Estimated by a model fitted to DFT

## tetragonal TaAs (103)/cubic Ca (111) interface
surrogate r2SCAN+rVV10 results
work of separation: 2.12 J/m²

## rhombohedral AlF3 (01-12)/monoclinic ZnWO4 (010) interface
surrogate r2SCAN+rVV10 results
work of separation: 0.67 J/m²

## MAX-phase Ti2GaN (0001)/C40 TaGe2 (0001) interface
surrogate r2SCAN+rVV10 results
work of separation: 5.46 J/m²

## Pm-3m TiRu(110) on I222 Ag2BaSnS4(010)
surrogate r2SCAN+rVV10 results
remark: this method failed a lab check: work of separation
work of separation: 2.47 J/m²

## monoclinic Nb2Se (100)/hexagonal MoC (10-10) interface
surrogate r2SCAN+rVV10 results
work of separation: 2.81 J/m²

## cubic FeRh (110)/tetragonal Cu2CdSiTe4 (110) interface
surrogate r2SCAN+rVV10 results
remark: this method failed a lab check: work of separation
work of separation: 1.69 J/m²

## Fm-3m NiO(100) on P-421m BaS3(100)
surrogate r2SCAN+rVV10 results
work of separation: 0.66 J/m²

## I4/mmm Gd2BiO2(101) on I-42d AgGaTe2(110)
surrogate r2SCAN+rVV10 results
remark: this method failed a lab check: work of separation
work of separation: 1 J/m²

## orthorhombic Ba2PdF6 (100)/tetragonal Ba2CaWO6 (110) interface
surrogate r2SCAN+rVV10 results
work of separation: 1.34 J/m²

## La (111) on a Ta-terminated TaN (0001) (tungsten carbide structure) substrate
surrogate r2SCAN+rVV10 results
remark: this method has passed no lab check, and failed one on pairs that react
work of separation: 3.14 J/m²

## cubic YPd3 (100)/hexagonal WC (10-11) interface
surrogate r2SCAN+rVV10 results
work of separation: 3.76 J/m²

## orthorhombic ScSi (010)/D88 Ti5Si3 (10-11) interface
surrogate r2SCAN+rVV10 results
work of separation: 2.8 J/m²

## monoclinic CoGe (001)/pyrite-type PdAs2 (100) interface
surrogate r2SCAN+rVV10 results
work of separation: 2.54 J/m²

## orthorhombic HfTe5 (021)/MAX-phase Ti2GaN (0001) interface
surrogate r2SCAN+rVV10 results
work of separation: 2.47 J/m²

## Sr (001) on a Ta2Si (112) (CuAl2 structure) substrate
surrogate r2SCAN+rVV10 results
remark: this method has passed no lab check, and failed one on pairs that react
work of separation: 1.84 J/m²

## α-Pt2Si (100)/hexagonal NbN (10-10) interface
surrogate r2SCAN+rVV10 results
work of separation: 1.62 J/m²

## P4/mbm Ta3B2(100) on Pnnm Ti2Se(010)
surrogate r2SCAN+rVV10 results
work of separation: 3.83 J/m²

## Na (110) on a HfO2 (001) (baddeleyite structure) substrate
surrogate r2SCAN+rVV10 results
remark: this method failed a lab check: a work of adhesion's change between two substrates
work of separation: 0.92 J/m²

## fcc Cu (110)/rhombohedral SrSn2As2 (0001) interface
surrogate r2SCAN+rVV10 results
work of separation: 1.36 J/m²

## tetragonal Zr9S2 (001)/α-W (100) interface
surrogate r2SCAN+rVV10 results
work of separation: 5.79 J/m²

## L12 Ni3Si (110)/C40 NbGe2 (10-10) interface
surrogate r2SCAN+rVV10 results
work of separation: 4.27 J/m²

## hcp Os (0001)/wurtz-stannite AgCd2GaS4 (100) interface
surrogate r2SCAN+rVV10 results
remark: this method failed a lab check: work of separation
work of separation: 1.75 J/m²

## L12 NbIr3 (100)/hexagonal HfB2 (11-20) interface
surrogate r2SCAN+rVV10 results
work of separation: 5.11 J/m²

## P-4m2 CdZnTe2(100) [zincblende (110)] on P42/mnm CoF2(100)
surrogate r2SCAN+rVV10 results
work of separation: 0.56 J/m²